Estimated by a model fitted to DFT

Within ML-predicted HSE06, a pair made of a Li-for-Hf substitution and a Sr-for-Hf substitution in orthorhombic Hf1 O2 [No. 29] (remark: shallow levels aren't counted) is found to have a transition level above valence band (-1/-2) of 1.66 eV.